Estimated by a model fitted to DFT

Crystal; Space group; System; Theory; Result
crystalline InGaZnO4, with Ga and Zn ordered in rows; -; substitutional Al on the Zn sublattice paired with a La atom occupying an In site; surrogate HSE06; binding energy (positive if they attract) (Fermi level at mid-gap) 0.06 eV
diamond cubic Si; Fd-3m; extra Cu atom between lattice sites in the first coordination shell of one P atom in place of a host Si atom; ML-estimated HSE06; binding energy for P_Si(+1) + Cu_i(0) → P_Si–Cu_i(+1) 0.05 eV